Surrogate-model predictions.

Q: What does ML-r2SCAN+U give for AgF6IrNi [P-31c] (remark: without LO-TO splitting)?
A: The maximum zone-center phonon frequency (no LO-TO splitting) is 534 cm-1.

Task: estimate the ML-r2SCAN+U result for Bi2FeO6Rh [P2_1/c] (remark: without LO-TO splitting).
Answer: maximum zone-center phonon frequency (no LO-TO splitting) 610 cm-1

Q: What does ML-r²SCAN give for S6Sc3Y [P2_1/m] (remark: without LO-TO splitting)?
A: The maximum zone-center phonon frequency (no LO-TO splitting) is 376 cm-1.

Q: What does ML-r2SCAN+U give for BaGa2(P2O7)2 [P-1] (remark: without LO-TO splitting)?
A: The maximum zone-center phonon frequency (no LO-TO splitting) is 1233 cm-1.

Task: estimate the ML-r2SCAN+rVV10 result for BiCu4La4Se4Te3 [P-1] (remark: without LO-TO splitting).
Answer: maximum zone-center phonon frequency (no LO-TO splitting) 188 cm-1

Task: estimate the ML-r²SCAN result for beta-NaFeO2-type lithium gallium disulfide (remark: without LO-TO splitting).
Answer: maximum zone-center phonon frequency (no LO-TO splitting) 410 cm-1

Q: What does ML-r2SCAN0 give for GaO3Sc [C2/m] (remark: without LO-TO splitting)?
A: The maximum zone-center phonon frequency (no LO-TO splitting) is 765 cm-1.

Task: estimate the ML-r²SCAN result for PdSi4 [P3_121] (remark: without LO-TO splitting).
Answer: maximum zone-center phonon frequency (no LO-TO splitting) 426 cm-1

Q: What does ML-r2SCAN+U give for Ca6Ge2Mn3O16Sb [Cm] (remark: without LO-TO splitting)?
A: The maximum zone-center phonon frequency (no LO-TO splitting) is 787 cm-1.

Task: estimate the ML-r²SCAN result for sodium metatantalate [P4mm] (remark: without LO-TO splitting).
Answer: maximum zone-center phonon frequency (no LO-TO splitting) 794 cm-1

Task: estimate the ML-r2SCAN+U+rVV10 result for RbNbO3 [P2/c] (remark: without LO-TO splitting).
Answer: maximum zone-center phonon frequency (no LO-TO splitting) 879 cm-1

Task: estimate the ML-HSE06 result for LaN2O4SrTaTi [P2_1] (remark: without LO-TO splitting).
Answer: maximum zone-center phonon frequency (no LO-TO splitting) 948 cm-1